Estimated by a model fitted to DFT

compound	symmetry	case	theory	result
antiferrodistortive SrTiO3	-	Sc–N complex (Sc_Sr–N_O)	estimated HSE	binding energy of the complex (isolated defects minus complex) for (N_O-Sc_Sr)^{5+} from N_O^{4+} + Sc_Sr^{+} 0.4 eV
zincblende BN	-	Sb–S complex (Sb_B–S_N)	ML-HSE	binding energy of the complex (isolated defects minus complex) for (S_N-Sb_B)^{0} from S_N^{+} + Sb_B^{-} 1.51 eV
zinc-blende AlAs	F-43m	Ga on Al's site next to Hf on Al's site	ML-HSE	binding energy of the complex (isolated defects minus complex) for n-type limit, EF = Ec 0.03 eV
α-Al2O3	-	Ta–Ag complex (Ta_Al–Ag_Al)	estimated HSE	binding energy of the complex (isolated defects minus complex) for (Ag_Al-Ta_Al)^{3-} from Ag_Al^{2-} + Ta_Al^{-} -0.18 eV
alpha-quartz SiO2	-	Cu–Mg complex (Cu_i–Mg_Si)	ML-HSE	binding energy of the complex (isolated defects minus complex) for neutral defects 7.02 eV
orthorhombic HfO2	Pca21, orthorhombic	Cr–N complex (Cr_i–N_O)	ML-HSE	binding energy of the complex (isolated defects minus complex) for neutral defects 2.56 eV
4H-SiC	-	Ti–Cu complex (Ti_C–Cu_Si)	estimated HSE	binding energy of the complex (isolated defects minus complex) for p-type limit, EF = Ev 2.34 eV
β-Ga2O3	C2/m, monoclinic	Si–La complex (Si_Ga–La_Ga)	ML-HSE	binding energy of the complex (isolated defects minus complex) for neutral defects 0.16 eV
diamond cubic Si	-	Pd–Ge complex (Pd_Si–Ge_Si)	ML-estimated HSE	binding energy of the complex (isolated defects minus complex) for (Ge_Si-Pd_Si)^{2+} from Ge_Si^{0} + Pd_Si^{2+} 0.04 eV
hexagonal La2O3	P-3m1	Ge on La's site next to N on O's site	ML-HSE	binding energy of the complex (isolated defects minus complex) for neutral defects 2.66 eV
monoclinic InGaZnO4	P2/m, monoclinic	Be–B complex (Be_Ga–B_In), ordered alloy structure	ML-estimated HSE	binding energy of the complex (isolated defects minus complex) for (B_In-Be_Ga)^{2+} from B_In^{+} + Be_Ga^{+} 0.34 eV
m-ZrO2	-	S–Ca complex (S_O–Ca_Zr)	surrogate HSE	binding energy of the complex (isolated defects minus complex) for neutral defects 2.84 eV
cubic InP	F-43m, cubic	vacancy–Re complex (V_P–Re_In)	surrogate HSE	binding energy of the complex (isolated defects minus complex) for (Re_In-V_P)^{-} from Re_In^{0} + V_P^{-} 0.88 eV
2H-WSe2	P63/mmc	P on W's site next to interstitial Cu	ML-predicted HSE	binding energy of the complex (isolated defects minus complex) for (P_W-Cu_i)^{0} from P_W^{-} + Cu_i^{+} 0.75 eV
zincblende GaP	F-43m, cubic	Sc–As complex (Sc_Ga–As_Ga)	surrogate HSE	binding energy of the complex (isolated defects minus complex) for (As_Ga-Sc_Ga)^{0} from As_Ga^{0} + Sc_Ga^{0} 0.18 eV
anatase TiO2	-	Ni–Te complex (Ni_i–Te_O)	ML-predicted HSE	binding energy of the complex (isolated defects minus complex) for neutral defects 0.31 eV
α-GaN	-	Ti–Si complex (Ti_Ga–Si_Ga)	estimated HSE	binding energy of the complex (isolated defects minus complex) for n-type limit, EF = Ec 0.08 eV
cubic Y2O3	-	Cu–Al complex (Cu_i–Al_Y)	surrogate HSE	binding energy of the complex (isolated defects minus complex) for (Al_Y-Cu_i)^{-} from Al_Y^{0} + Cu_i^{-} 0.85 eV
ZrSiO4	I41/amd	Cd on Zr's site next to W on Si's site	ML-predicted HSE	binding energy of the complex (isolated defects minus complex) for (Cd_Zr-W_Si)^{-} from Cd_Zr^{2-} + W_Si^{+} 0.96 eV
2H-AlN	-	complex of vanadium in an interstitial position and P replacing Al	ML-HSE	binding energy of the complex (isolated defects minus complex) for (P_Al-vanadium_i)^{-} from P_Al^{-} + vanadium_i^{0} 2.96 eV
Si2N2O	Cmc21	Ca on Si's site next to Ge on Si's site	ML-HSE	binding energy of the complex (isolated defects minus complex) for (Ca_Si-Ge_Si)^{2-} from Ca_Si^{2-} + Ge_Si^{0} 0.1 eV
β-Si3N4	-	C–As complex (C_Si–As_Si)	ML-estimated HSE	binding energy of the complex (isolated defects minus complex) for (As_Si-C_Si)^{-} from As_Si^{-} + C_Si^{0} 0.99 eV
rhombohedral LaAlO3	R-3c, rhombohedral	O–C complex (O_i–C_O)	surrogate HSE	binding energy of the complex (isolated defects minus complex) for p-type limit, EF = Ev 0.28 eV
wurtzite ZnO	P63mc, hexagonal	F–In complex (F_i–In_Zn)	ML-HSE	binding energy of the complex (isolated defects minus complex) for (In_Zn-F_i)^{0} from In_Zn^{+} + F_i^{-} 0.72 eV